Machine-learning estimates for possibly hypothetical materials (not simulated directly).

## a-HfO2 with a crystalline Pd3Zr overlayer, with 2 O/nm² at the interface
ML-r2SCAN meta-GGA results
remark: a learned potential made the glass; this method failed a lab check
effective work function: 4.29 eV

## a-HfSiO4 with a Be3Re overlayer
ML-r2SCAN meta-GGA results
remark: a learned potential made the glass; this method failed a lab check
effective work function: 3.99 eV

## a-HfO2 with a Sn3Al overlayer
ML-r2SCAN meta-GGA results
remark: a learned potential made the glass; this method failed a lab check
effective work function: 3.80 eV

## a-HfSiO4 with a Cu overlayer
ML-r2SCAN meta-GGA results
remark: a learned potential made the glass; this method failed a lab check
effective work function: 4.27 eV

## a-ZrO2 with a CaOs overlayer
ML-r2SCAN meta-GGA results
remark: a learned potential made the glass; this method failed a lab check
effective work function: 3.57 eV

## crystalline Ta3Zn on amorphous ZrO2 with 2 O/nm² between them
ML-r2SCAN meta-GGA results
remark: a learned potential made the glass; this method failed a lab check
effective work function: 3.74 eV

## a-Al2O3 with a crystalline Si3ScC4 overlayer, with 7 O/nm² at the interface
ML-r2SCAN meta-GGA results
remark: a learned potential made the glass; this method failed a lab check
effective work function: 4.45 eV

## a-HfO2 with a Rh3In overlayer
ML-r2SCAN meta-GGA results
remark: a learned potential made the glass; this method failed a lab check
effective work function: 4.39 eV

## a-HfO2 with a HfPd overlayer
ML-r2SCAN meta-GGA results
remark: a learned potential made the glass; this method failed a lab check
effective work function: 3.59 eV

## a-HfSiO4 with an In3Ru overlayer
ML-r2SCAN meta-GGA results
remark: a learned potential made the glass; this method failed a lab check
effective work function: 4.19 eV

## a-ZrO2 with a Mg3Mo overlayer
ML-r2SCAN meta-GGA results
remark: a learned potential made the glass; this method failed a lab check
effective work function: 3.55 eV

## a-Al2O3 with a crystalline HfW overlayer
ML-r2SCAN meta-GGA results
remark: a learned potential made the glass; this method failed a lab check
effective work function: 3.83 eV

## a-ZrO2 with a Hf3W overlayer
ML-r2SCAN meta-GGA results
remark: a learned potential made the glass; this method failed a lab check
effective work function: 3.69 eV

## a-HfO2 with a Cr3Mo overlayer
ML-r2SCAN meta-GGA results
remark: a learned potential made the glass; this method failed a lab check
effective work function: 3.89 eV

## crystalline Nb3YN4 on amorphous Al2O3
ML-r2SCAN meta-GGA results
remark: a learned potential made the glass; this method failed a lab check
effective work function: 3.67 eV

## CaAg on amorphous HfO2
ML-r2SCAN meta-GGA results
remark: a learned potential made the glass; this method failed a lab check
effective work function: 3.28 eV

## a-Al2O3 with a Ti3Hf overlayer
ML-r2SCAN meta-GGA results
remark: a learned potential made the glass; this method failed a lab check
effective work function: 3.68 eV

## a-SiO2 with a SbSi3 overlayer
ML-r2SCAN meta-GGA results
remark: a learned potential made the glass; this method failed a lab check
effective work function: 4.14 eV

## a-ZrO2 with a largely disordered Zn3Ca overlayer, with 7 O/nm² at the interface
ML-r2SCAN meta-GGA results
remark: a learned potential made the glass; this method failed a lab check
effective work function: 3.79 eV

## crystalline Cd on amorphous HfO2
ML-r2SCAN meta-GGA results
remark: a learned potential made the glass; this method failed a lab check
effective work function: 3.98 eV

## a-Al2O3 with a crystalline Hf3Nb overlayer
ML-r2SCAN meta-GGA results
remark: a learned potential made the glass; this method failed a lab check
effective work function: 3.65 eV

## Mo3Ga on amorphous HfO2 with 4.5 O/nm² between them
ML-r2SCAN meta-GGA results
remark: a learned potential made the glass; this method failed a lab check
effective work function: 4.44 eV

## a-Al2O3 with a crystalline TaZrN2 overlayer, with 7 O/nm² at the interface
ML-r2SCAN meta-GGA results
remark: a learned potential made the glass; this method failed a lab check
effective work function: 4.85 eV

## a-Al2O3 with a crystalline ZrC overlayer
ML-r2SCAN meta-GGA results
remark: a learned potential made the glass; this method failed a lab check
effective work function: 4.32 eV

## a-Al2O3 with a largely disordered AgAl overlayer
ML-r2SCAN meta-GGA results
remark: a learned potential made the glass; this method failed a lab check
effective work function: 3.74 eV

## a-ZrO2 with a W3La overlayer
ML-r2SCAN meta-GGA results
remark: a learned potential made the glass; this method failed a lab check
effective work function: 3.57 eV

## a-Al2O3 with a TiMg overlayer
ML-r2SCAN meta-GGA results
remark: a learned potential made the glass; this method failed a lab check
effective work function: 3.44 eV

## a-SiO2 with a Ti3Au overlayer
ML-r2SCAN meta-GGA results
remark: a learned potential made the glass; this method failed a lab check
effective work function: 3.93 eV

## a-SiO2 with a crystalline PtTa overlayer
ML-r2SCAN meta-GGA results
remark: a learned potential made the glass; this method failed a lab check
effective work function: 4.45 eV

## crystalline Ru3Pt on amorphous Al2O3 with 4.5 O/nm² between them
ML-r2SCAN meta-GGA results
remark: a learned potential made the glass; this method failed a lab check
effective work function: 5.80 eV

## a-ZrO2 with a crystalline V3Nb overlayer
ML-r2SCAN meta-GGA results
remark: a learned potential made the glass; this method failed a lab check
effective work function: 3.63 eV

## a-HfO2 with an IrSi overlayer
ML-r2SCAN meta-GGA results
remark: a learned potential made the glass; this method failed a lab check
effective work function: 4.08 eV